Surrogate-model predictions

Crystal	Space group	Case	Method	Remark	Result
tetragonal strontium titanate	I4/mcm	F-for-O substitution neighboring a P-for-O substitution	ML-estimated HSE06	shallow levels aren't counted	transition level above valence band (+6/+4) 1.79 eV
4H-silicon carbide	P63mc	Cl at an interstitial site neighboring vanadium at an interstitial site	estimated HSE06	shallow levels aren't counted	transition level above valence band (+1/0) 2.25 eV
rhombohedral lanthanum aluminate	-	Li-for-La substitution neighboring a Si-for-O substitution	ML-predicted HSE06	shallow levels aren't counted	transition level above valence band (+4/+2) 2.26 eV
wurtzite GaN	P63mc	C on Ga's site next to interstitial O	surrogate HSE06	shallow levels aren't counted	transition level above valence band (+2/+1) 0.26 eV
aluminum nitride (AlN)	-	Be-for-Al substitution neighboring a Fe-for-Al substitution	surrogate HSE06	shallow levels aren't counted	transition level above valence band (0/-1) 1.19 eV
β-Ga2O3	C2/m	B on Ga's site next to N on O's site	estimated HSE06	shallow levels aren't counted	transition level above valence band (+2/+1) 1.51 eV
rutile titanium dioxide	P42/mnm	Ga-for-Ti substitution neighboring a Zn-for-Ti substitution	surrogate HSE06	shallow levels aren't counted	transition level above valence band (+1/0) 0.32 eV
silicon (Si)	-	substitutional Au neighboring substitutional Au	ML-predicted HSE06	shallow levels aren't counted	transition level above valence band (-1/-2) 0.98 eV
cubic Sc2O3	Ia-3	interstitial Cu next to interstitial Sc	estimated HSE06	shallow levels aren't counted	transition level above valence band (+2/+1) 4.72 eV
Si2N2O	Cmc21	interstitial Si next to interstitial vanadium (V, which isn't a vacancy)	ML-estimated HSE06	shallow levels aren't counted	transition level above valence band (0/-1) 4.72 eV
zinc-blende GaAs	F-43m	Sn on Ga's site next to W on Ga's site	ML-HSE06	shallow levels aren't counted	transition level above valence band (+1/0) 1.03 eV
carbon (C)	Fd-3m	substitutional Bi neighboring substitutional Pd	surrogate HSE06	shallow levels aren't counted	transition level above valence band (-1/-2) 5.27 eV
ordered Hf0.5Zr0.5O2	Pc	F-for-O substitution neighboring Li at an interstitial site, alloy with ordered site occupancy	ML-estimated HSE06	shallow levels aren't counted	transition level above valence band (0/-2) 5.18 eV
monoclinic hafnium oxide	P21/c	K-for-Hf substitution neighboring a Ta-for-Hf substitution	surrogate HSE06	shallow levels aren't counted	transition level above valence band (-2/-3) 5.24 eV
BN	F-43m	F on N's site next to interstitial Be	ML-estimated HSE06	shallow levels aren't counted	transition level above valence band (+4/+2) 1.53 eV
beta-silicon nitride	P63/m	Fe-for-Si substitution neighboring a Si-site vacancy	ML-estimated HSE06	shallow levels aren't counted	transition level above valence band (+1/0) 0.37 eV